crystal, space group, theory, F_vib including zero-point energy at 1000 K [meV/atom]
CNbN, P4/nmm, ML-DFT (r2SCAN), -148